Output of a DFT surrogate for real and hypothetical materials (not simulated directly).

Calculations on NdRu2Si2 [Fddd] with ML-DFT (r2SCAN) yield an elastic stiffness C13 of 117 GPa. Calculations on CaCrPdGe₂ [I4̄m2, tetragonal] with ML-DFT (r2SCAN) yield an elastic stiffness C13 of 63 GPa.